Estimates, from a fitted model

# ML-estimated modulus of compression [GPa]; ML-estimated formation enthalpy [eV/atom]
zirconium monogermanide 130 -0.92
Ca4 O6 Y1 111 -3.41
NdPbNO2 96 -1.89
O3 Y1 130 -2.52
Gd4.57CoMg0.43 42.6 -0.17
Mn0.96Mg0.04As 38.5 -0.32
Ge1 K9 Sb5 Zn1 18.6 -0.52
Cr3 F5 O5 24.8 -2.06